Approximate values: calculated results with some random noise added.

Within approximate r2SCAN meta-GGA, the solute segregation energy at the strongest trapping site for nickel in tantalum at 700 K comes to -1.0 eV.
The association energy (isolated defects minus complex) for neutral defects that approximate HSE06 hybrid DFT assigns to the S_Si-In_Si complex in diamond cubic Si is 2.0 eV.
Our approximate PBE0 estimate of the association energy (isolated defects minus complex) for C_Si⁰ + O_N⁺¹ → (C_Si-O_N)⁺¹ for C on Si's site next to O on N's site in beta-Si3N4 (P63/m) is 1.90 eV.
With approximate r2SCAN meta-GGA, the segregation energy per point defect for a Σ27(115) grain boundary in Rh with P at interstitial site 1 is about -1.70 eV.
In the approximate PBE0 description of Y on Zr's site in ZrSiO4 (I41/amd), the transition level ε(-1/0) measured from the VBM is 0.24 eV.
In this work, the ΔE_v (Mo0.5W0.5Te2 relative to WTeS) for a WTeS/MoxW1−xTe2 (x = 0.5) heterobilayer (remark: this method failed a lab check: barrier for holes) at the approximate r²SCAN+rVV10 with HSE06 band edges level is 1.08 eV.
For diffusion of silicon-site nitrogen via silicon vacancies in diamond-cubic Si (neutral charge state, unpaired electrons: 1) (remark: The program warned of excitonic_instability at the lowest form or on the highest hop, so an electronic state may not be the lowest), we find the approximate HSE06 hybrid DFT E_mig for 3D diffusion to be 3.20 eV.
Using approximate r2SCAN meta-GGA, we find that the segregation free energy at grain boundaries (ΔF_seg) for Tc in Co at 400 K is -0.46 eV.
Here the highest transition-state energy among solute hops for Ge migration by the vacancy mechanism in SnO2 (P42/mnm, rutile, on Sn's site, paired with a vacancy of Sn, charge -4) (remark: r2SCAN's barrier changed by -0.31 eV from the smaller supercell to the larger, so it may not be converged in the cell's size) is given by approximate r2SCAN meta-GGA as 2.29 eV.
